Crystal & Functional & Remark & p-type barrier height [eV] \\
\hline
W$_5$Si$_3$ on an InAlAs$_2$(110) substrate & ML-r2SCAN with HSE06 band edges & this method failed a lab check & 0.90 \\
Y5Sn3 on 4H-SiC(0001) & ML-r2SCAN with HSE06 band edges & this method failed a lab check & 2.03 \\
Nb$_5$Si$_3$ on a 4H-SiC(000$\bar{1}$) substrate & ML-r2SCAN with HSE06 band edges & this method failed a lab check & 1.64 \\
ScAu on a 6H-SiC(000$\bar{1}$) substrate & ML-r2SCAN with HSE06 band edges & this method failed a lab check & 1.59 \\
RhBi on a SiGe(100) substrate & ML-r2SCAN with HSE06 band edges & this method failed a lab check & 0.24 \\
PdZn on GaN(0001) & ML-r2SCAN with HSE06 band edges & this method failed a lab check & 1.95 \\
VZn3 on 6H-SiC(000-1) & ML-r2SCAN with HSE06 band edges & this method failed a lab check & 1.30 \\
ScGa on an InGaP$_2$(110) substrate & ML-r2SCAN with HSE06 band edges & this method failed a lab check & 1.08 \\
Ti$_2$In$_5$ on an AlGaAs$_2$(110) substrate & ML-r2SCAN with HSE06 band edges & this method failed a lab check & 0.83 \\
ScRh on an In$_2$AsP(001) substrate & ML-r2SCAN with HSE06 band edges & this method failed a lab check & 0.96 \\
Gd on an AlN(000$\bar{1}$) substrate & ML-r2SCAN with HSE06 band edges & this method failed a lab check; 4f levels left out & 3.55 \\
Pd$_2$Si on an InP(110) substrate & ML-r2SCAN with HSE06 band edges & this method failed a lab check & 0.93 \\
Au2Pb on ZnO(000-1) & ML-r2SCAN with HSE06 band edges & this method failed a lab check & 1.89 \\
CaMg$_2$ on a ZnO(000$\bar{1}$) substrate & ML-r2SCAN with HSE06 band edges & this method failed a lab check & 2.59 \\
RhAs on a Si(110) substrate, with segregated Sc & ML-r2SCAN with HSE06 band edges & this method failed a lab check & 0.64 \\
ZrPt$_3$ on an AlN(10$\bar{1}$0) substrate & ML-r2SCAN with HSE06 band edges & this method failed a lab check & 2.70 \\